Q: What does ML-HSE06 + spin-orbit coupling give for InAs/GaP0.3125Sb0.6875 on In0.375Al0.625As(001) (remark: this method failed a lab check)?
A: The hole barrier from the first layer into the second is -0.3 eV.

Task: estimate the ML-HSE06 + spin-orbit coupling result for the In0.375Ga0.625As–Cd0.6875Mg0.3125S0.875Se0.125 heterointerface on a (110) Cd0.125Mg0.875Se substrate (remark: this method failed a lab check).
Answer: hole barrier from the first layer into the second 1.6 eV

Q: What does ML-HSE06 + spin-orbit coupling give for In0.3125Ga0.6875As0.625P0.375/In0.1875Al0.8125As0.4375P0.5625 on GaAs(001) (remark: this method failed a lab check)?
A: The hole barrier from the first layer into the second is 0.6 eV.

Task: estimate the ML-HSE06 + spin-orbit coupling result for Al0.25Ga0.75P/Al0.875Ga0.125As0.5P0.5 on AlAs0.25P0.75(001) (remark: this method failed a lab check).
Answer: hole barrier from the first layer into the second 0.1 eV

Q: What does ML-HSE06 + spin-orbit coupling give for the In0.0625Al0.5Ga0.4375Sb–InAs0.625P0.375 heterointerface on a (110) GaSb substrate (remark: this method failed a lab check)?
A: The hole barrier from the first layer into the second is 0.5 eV.

Q: What does ML-HSE06 + spin-orbit coupling give for the Si0.90625Ge0.03125Sn0.0625–Si0.1875Ge0.8125 heterointerface on a (001) Ge substrate (remark: this method failed a lab check)?
A: The hole barrier from the first layer into the second is -0.3 eV.

Q: What does ML-HSE06 + spin-orbit coupling give for the GaAs0.4375Sb0.5625–In0.6875Al0.3125As0.75Sb0.25 heterointerface on a (001) GaSb substrate (remark: this method failed a lab check)?
A: The hole barrier from the first layer into the second is 0.4 eV.

Task: estimate the ML-HSE06 + spin-orbit coupling result for the GaAs–Al0.9375Ga0.0625As0.3125P0.6875 heterointerface on a (001) AlAs0.8125P0.1875 substrate (remark: this method failed a lab check).
Answer: hole barrier from the first layer into the second 0.8 eV

Q: What does ML-HSE06 + spin-orbit coupling give for the CdSe–Al0.1875Ga0.8125As0.875P0.125 heterointerface on a (001) ZnTe substrate (remark: this method failed a lab check)?
A: The hole barrier from the first layer into the second is -0.9 eV.

Task: estimate the ML-HSE06 + spin-orbit coupling result for the In0.8125Ga0.1875Sb0.6875P0.3125–In0.625Al0.375Sb heterointerface on a (001) InAs substrate (remark: this method failed a lab check).
Answer: hole barrier from the first layer into the second -0.2 eV

Q: What does ML-HSE06 + spin-orbit coupling give for the InP–Hg0.125Cd0.8125Mg0.0625S0.4375Se0.5625 heterointerface on a (001) InAs0.625P0.375 substrate (remark: this method failed a lab check)?
A: The hole barrier from the first layer into the second is 0.5 eV.

Task: estimate the ML-HSE06 + spin-orbit coupling result for the In0.375Ga0.625As0.8125Sb0.1875–GaSb heterointerface on a (001) GaSb substrate (remark: this method failed a lab check).
Answer: hole barrier from the first layer into the second -0.2 eV

Q: What does ML-HSE06 + spin-orbit coupling give for the GaAs0.6875Sb0.3125–In0.4375Ga0.5625P heterointerface on a (001) Al0.75Ga0.25As substrate (remark: this method failed a lab check)?
A: The hole barrier from the first layer into the second is 0.9 eV.

Q: What does ML-HSE06 + spin-orbit coupling give for the ZnS0.0625Se0.875Te0.0625–Ge heterointerface on a (110) Ge substrate (remark: this method failed a lab check)?
A: The hole barrier from the first layer into the second is -1.4 eV.

Q: What does ML-HSE06 + spin-orbit coupling give for AlN/GaP on GaN(0001) (remark: this method failed a lab check)?
A: The hole barrier from the first layer into the second is -1.3 eV.

Task: estimate the ML-HSE06 + spin-orbit coupling result for the Al0.8125Ga0.1875As–Al0.125Ga0.875As0.875Sb0.125 heterointerface on a (110) In0.25Al0.0625Ga0.6875As substrate (remark: this method failed a lab check).
Answer: hole barrier from the first layer into the second -0.5 eV